Tb7Te9 (space group R-3) by ML-r²SCAN, from the Fermi surface -> mean plasma frequency 2.63 eV
TiN(100) (Fm-3m) grown on Y2BiO2(103) (I4/mmm) by ML-r²SCAN+rVV10 (remark: this method failed a lab check) -> work of separation 1.16 J/m²